Surrogate-model predictions

{"formula": "BiOBr(001) covered by Al(111)", "xc": "ML-estimated r2SCAN+rVV10", "remark": "this method failed a lab check: work of separation", "interfacial work of separation [J/m²]": 0.3}
{"formula": "DyNiSb(100) covered by LiGa(100)", "xc": "ML-estimated r2SCAN+rVV10", "remark": "this method failed a lab check: work of separation", "interfacial work of separation [J/m²]": 1.96}
{"formula": "P-6m2 MoP(10-11) on I4/mmm ZrAl3(101)", "xc": "ML-estimated r2SCAN+rVV10", "interfacial work of separation [J/m²]": 3.15}
{"formula": "ZnRh2O4(100) covered by BaSnO3(110)", "xc": "ML-estimated r2SCAN+rVV10", "interfacial work of separation [J/m²]": 1.54}
{"formula": "LaRu2(100) covered by MoGe2(101)", "xc": "ML-estimated r2SCAN+rVV10", "interfacial work of separation [J/m²]": 3.27}
{"formula": "KPrS2(10-14) covered by LaCuO3(01-12)", "xc": "ML-estimated r2SCAN+rVV10", "remark": "this method failed a lab check: work of separation", "interfacial work of separation [J/m²]": 1.69}
{"formula": "BiOCl(001) covered by ZrB2(0001)", "xc": "ML-estimated r2SCAN+rVV10", "remark": "this method failed a lab check: work of separation", "interfacial work of separation [J/m²]": 1.61}
{"formula": "RbHgF3(100) covered by β-W(100)", "xc": "ML-estimated r2SCAN+rVV10", "remark": "this method failed a lab check: work of separation", "interfacial work of separation [J/m²]": 3.61}
{"formula": "KHoS2(10-14) covered by MgAu(110)", "xc": "ML-estimated r2SCAN+rVV10", "remark": "this method failed a lab check: work of separation", "interfacial work of separation [J/m²]": 0.82}
{"formula": "P63/mmc ScTe(10-10) on R-3m Ba2NF(01-12)", "xc": "ML-estimated r2SCAN+rVV10", "remark": "this method failed a lab check: work of separation", "interfacial work of separation [J/m²]": 0.41}
{"formula": "ZnO(10-10) covered by TlF(100)", "xc": "ML-estimated r2SCAN+rVV10", "interfacial work of separation [J/m²]": 0.58}
{"formula": "ZrS3(001) covered by Yb(100)", "xc": "ML-estimated r2SCAN+rVV10", "remark": "this method failed a lab check: work of separation", "interfacial work of separation [J/m²]": 1.88}
{"formula": "ScB2(0001) covered by Nb5B6(010)", "xc": "ML-estimated r2SCAN+rVV10", "interfacial work of separation [J/m²]": 5.81}
{"formula": "P-6m2 WC(10-10) on P4/mbm Hf3Si2(100)", "xc": "ML-estimated r2SCAN+rVV10", "interfacial work of separation [J/m²]": 4.33}
{"formula": "Mg(10-11) covered by cubic TaN(100)", "xc": "ML-estimated r2SCAN+rVV10", "interfacial work of separation [J/m²]": 1.89}
{"formula": "InN(10-10) covered by Pt2Ge3(001)", "xc": "ML-estimated r2SCAN+rVV10", "remark": "this method failed a lab check: work of separation", "interfacial work of separation [J/m²]": 2.39}
{"formula": "Mg2PN3(100) covered by PrMg(111)", "xc": "ML-estimated r2SCAN+rVV10", "remark": "this method failed a lab check: work of separation", "interfacial work of separation [J/m²]": 1.57}
{"formula": "RbLaS2(10-14) covered by SrBi2O4(100)", "xc": "ML-estimated r2SCAN+rVV10", "interfacial work of separation [J/m²]": 0.37}
{"formula": "Cu2MgSiS4(010) covered by Sr3As4(010)", "xc": "ML-estimated r2SCAN+rVV10", "interfacial work of separation [J/m²]": 0.59}
{"formula": "ZrTe3(001) covered by Mo2N(100)", "xc": "ML-estimated r2SCAN+rVV10", "interfacial work of separation [J/m²]": 1.41}
{"formula": "AlGaN2(100) [wurtzite (11-20)] covered by Ti(10-11)", "xc": "ML-estimated r2SCAN+rVV10", "remark": "this method failed a lab check: work of separation", "interfacial work of separation [J/m²]": 3.45}
{"formula": "Pd(110) covered by YGe(010)", "xc": "ML-estimated r2SCAN+rVV10", "interfacial work of separation [J/m²]": 4.3}
{"formula": "Xe(111) covered by Y4C5(110)", "xc": "ML-estimated r2SCAN+rVV10", "remark": "this method failed a lab check: work of separation", "interfacial work of separation [J/m²]": 0.23}
{"formula": "PtGeSe(010) covered by Pt(100)", "xc": "ML-estimated r2SCAN+rVV10", "remark": "this method failed a lab check: work of separation", "interfacial work of separation [J/m²]": 2.3}